| Compound | Space group | System | Theory | Lattice thermal diffusivity [mm²/s] |
|---|---|---|---|---|
| monoclinic YTe7S16 | C2 | at T = 300 K | ML-r²SCAN+rVV10 | 0.5 |
| orthorhombic Sr3AlP3 | Cmce | at T = 300 K | ML-r²SCAN+rVV10 | 1.6 |
| orthorhombic Cd2Bi2O7 | Imma | at T = 300 K | ML-r2SCAN | 1.0 |
| monoclinic Mn5Co2Cu3Ge5Se15 | Cm | at T = 300 K | ML-r2SCAN | 1.0 |
| orthorhombic SrZn2As2 | Pnma | at T = 300 K | ML-r2SCAN | 1.1 |
| tetragonal IrTaO4 | I41md | at T = 300 K | ML-r2SCAN | 5 |
| tetragonal MgMn2Te4RuO15 | P42nm | at T = 300 K | ML-r2SCAN | 2.2 |
| MgZnIn2Au2S6 | P-1 | at 300 K | ML-r2SCAN | 1.3 |
| monoclinic BaBi2Ga2O7 | C2 | at T = 300 K | ML-r2SCAN | 0.8 |
| CsNdO2 | Pm | at 300 K | ML-r2SCAN | 2.5 |
| orthorhombic Pr2Ti3O9 | Imma | at T = 300 K | ML-r2SCAN | 0.7 |
| orthorhombic Sc7CrAu8Br16 | Pca21 | at T = 300 K | ML-r2SCAN | 0.38 |
| monoclinic barium molybdate (BaMoO4) | P21/c | at T = 300 K | ML-r2SCAN | 0.4 |
| orthorhombic CsTbCdSe3 | Cmcm | at T = 300 K | ML-r²SCAN+rVV10 | 1.0 |
| orthorhombic Sr2BaAs2 | Ibam | at T = 300 K | ML-r²SCAN+rVV10 | 1.0 |
| tetragonal Cs6TaBTe8 | P-4m2 | at T = 300 K | ML-r²SCAN+rVV10 | 0.31 |